Surrogate-model predictions

1. bixbyite Sc2O3, vacancy-mediated Cl_O (V_O partner), q = +1: ML-estimated r2SCAN migration barrier 3.02 eV
2. 4H-SiC [P63mc], first-neighbour pair formed by a single Si atom replacing C and Te substituting for C: ML-estimated HSE06 (remark: shallow levels aren't counted) ε(+2/0) referenced to the valence band edge 2.37 eV
3. 2H-MoS2 [P63/mmc], Re replacing a Mo atom next to a Re atom occupying a Mo site: ML-estimated HSE06 binding energy (positive if they attract) (Re_Mo(0) + Re_Mo(+1) → Re_Mo–Re_Mo(+1)) 0.03 eV
4. polar orthorhombic HfO2, Lu-on-Hf substitution in the first coordination shell of an empty Hf lattice site: ML-HSE06 (remark: shallow levels aren't counted) 0/-1 level below the conduction band minimum 5 eV